Neural-network predictions for possibly hypothetical materials (not calculations):

| Compound | Symmetry | System | Theory | Vacuum work function [eV] |
|---|---|---|---|---|
| TiPdAl5 | P4/mmm | (111) surface | ML-r2SCAN+rVV10 | 4.5 |
| PdCuSb₂(213̄2) | P3̄m1 | - | ML-DFT-r2SCAN | 4.6 |